Machine-learning estimates, not calculations

GaN, Hf–Fe defect pair (Hf_Ga–Fe_i) | estimated DFT-HSE06 | binding energy (positive if they attract) (Hf_Ga(+1) + Fe_i(+1) → Hf_Ga–Fe_i(+2)) -0.37 eV
CuAu-type GaInAs2, As-site N adjacent to the vanadium interstitial, an ordered alloy | estimated DFT-HSE06 | binding energy (positive if they attract) (N_As(0) + vanadium_i(+2) → N_As–vanadium_i(+2)) 0.34 eV
3C-SiC, V_C-mediated Bi_C diffusion, 2+ charge state | estimated DFT-r2SCAN | migration barrier 6.32 eV
zinc blende ZnS, Ag–Sn defect pair (Ag_Zn–Sn_Zn) | estimated DFT-HSE06 (remark: shallow levels aren't counted) | transition level above valence band (+1/-1) 2.32 eV
antiferrodistortive TiSrO3, As–W defect pair (As_O–W_Sr) | surrogate DFT-HSE06 | binding energy (positive if they attract) (between neutral defects) 2.23 eV
beta-Ga2O3 in C2/m, Br on O's site next to Ca on Ga's site | ML-DFT-HSE06 | binding energy (positive if they attract) (between neutral defects) 3.87 eV
molybdenite (MoS2) in P6_3/mmc, No. 194, I–Se defect pair (I_S–Se_S) | estimated DFT-HSE06 | binding energy (positive if they attract) (between neutral defects) -0.08 eV
InP, W–F defect pair (W_In–F_i) | estimated DFT-HSE06 (remark: shallow levels aren't counted) | transition level above valence band (+2/+1) 0.69 eV
GaAs, Cl–N defect pair (Cl_As–N_i) | ML-DFT-HSE06 (remark: shallow levels aren't counted) | transition level above valence band (+1/-1) 1.3 eV
monoclinic ZrO2 in P2_1/c, No. 14, W–Li defect pair (W_Zr–Li_i) | estimated DFT-HSE06 | binding energy (positive if they attract) (W_Zr(+1) + Li_i(+1) → W_Zr–Li_i(+2)) 0 eV
quartz-type GeO2, La–vacancy defect pair (La_Ge–V_O) | ML-DFT-HSE06 | binding energy (positive if they attract) (Fermi level at the conduction band's bottom) 0.6 eV
monoclinic HfO2 in P21/c, Nb on Hf's site next to Nb on Hf's site | surrogate DFT-HSE06 | binding energy (positive if they attract) (Nb_Hf(0) + Nb_Hf(0) → Nb_Hf–Nb_Hf(0)) 0.13 eV
ZnSe, Re_i migration, 2+ charge state | surrogate DFT-r2SCAN | migration barrier 1.11 eV
cuprite (Cu2O), Li–Sn defect pair (Li_Cu–Sn_Cu) | ML-DFT-HSE06 | binding energy (positive if they attract) (Li_Cu(0) + Sn_Cu(0) → Li_Cu–Sn_Cu(0)) 0.13 eV
A-type La2O3, Br–Te defect pair (Br_O–Te_O) | surrogate DFT-HSE06 (remark: shallow levels aren't counted) | transition level above valence band (+7/+5) 0.66 eV
Ge, Si–Te defect pair (Si_Ge–Te_Ge) | ML-estimated DFT-HSE06 | binding energy (positive if they attract) (Si_Ge(0) + Te_Ge(+2) → Si_Ge–Te_Ge(+2)) -0.08 eV
InGaZnO4 in P2/m, As on Zn's site next to Ge on Zn's site, an ordered alloy | surrogate DFT-HSE06 | binding energy (positive if they attract) (As_Zn(+3) + Ge_Zn(+2) → As_Zn–Ge_Zn(+5)) -1.73 eV
alpha-Al2O3 in R-3c, Ca on Al's site next to Sr on Al's site | ML-predicted DFT-HSE06 | binding energy (positive if they attract) (Ca_Al(0) + Sr_Al(+1) → Ca_Al–Sr_Al(+1)) 1 eV
hexagonal BN, Se–N defect pair (Se_N–N_i) | surrogate DFT-HSE06 | binding energy (positive if they attract) (Fermi level at the valence band's top) -1.13 eV
cubic diamond (C), As–Te defect pair (As_C–Te_C) | ML-predicted DFT-HSE06 | binding energy (positive if they attract) (between neutral defects) 0.99 eV
HfZrO4 in Pc, B on Hf's site next to Ga on O's site, an ordered alloy | ML-predicted DFT-HSE06 | binding energy (positive if they attract) (Fermi level at the host's own trapped hole's level) 2.7 eV
zircon-type ZrSiO4, Hf–Zr defect pair (Hf_Si–Zr_O) | estimated DFT-HSE06 | binding energy (positive if they attract) (Fermi level at mid-gap) 0.94 eV
cassiterite (SnO2), Si–Mn defect pair (Si_Sn–Mn_i) | surrogate DFT-HSE06 (remark: shallow levels aren't counted) | transition level above valence band (+2/+1) 2.12 eV
HfSiO4 in I41/amd, Mg on Si's site next to interstitial Fe | ML-estimated DFT-HSE06 | binding energy (positive if they attract) (between neutral defects) 6.48 eV
Si, Sc–Sn defect pair (Sc_Si–Sn_Si) | ML-DFT-HSE06 | binding energy (positive if they attract) (Fermi level at the valence band's top) 0.49 eV
CdTe, V_Te-mediated N_Te diffusion, 1- charge state | surrogate DFT-r2SCAN | migration barrier 1.87 eV
rhombohedral AlLaO3, Mo_i migration, 1+ charge state | surrogate DFT-r2SCAN | migration barrier 2.09 eV
β-Si3N4, In_i migration, 3+ charge state | ML-predicted DFT-r2SCAN | migration barrier 0.13 eV
bulk 2H-WS2, Cr_i migration, 2+ charge state | ML-DFT-r2SCAN | migration barrier 1.02 eV
quartz (SiO2) in P3_221, No. 154, C–P defect pair (C_Si–P_O) | ML-estimated DFT-HSE06 | binding energy (positive if they attract) (Fermi level at mid-gap) 2.15 eV
MgO in Fm-3m, S on O's site next to interstitial Ni | ML-DFT-HSE06 (remark: shallow levels aren't counted) | transition level above valence band (+1/0) 4.05 eV